Machine-learning estimates, not calculations

zinc-blende CdTe, Sb atom at an interstitial site, q = +5
functional: estimated r2SCAN
migration energy: 1.54 eV

wurtzite ZnO, C on Zn's site next to interstitial Zn
functional: surrogate HSE06
remark: shallow levels aren't counted
+4/+2 level, VBM-referenced: 0.88 eV

bulk hexagonal BN, nearest-neighbour pair of W on the B sublattice and Ga at a site normally held by N
functional: surrogate HSE06
remark: shallow levels aren't counted
(0/-1) level measured from the valence band maximum: 3.94 eV

monoclinic HfO2, rhenium replacing a hafnium atom paired with silicon in place of one hafnium atom
functional: estimated HSE06
remark: shallow levels aren't counted
-2/-3 transition level relative to the CBM (downward): 0.4 eV